(001) Br2 Cl2 Cs2 Mn1 surface [I4/mmm, tetragonal] by ML-r2SCAN+rVV10 -> surface energy σ 0.14 J m⁻²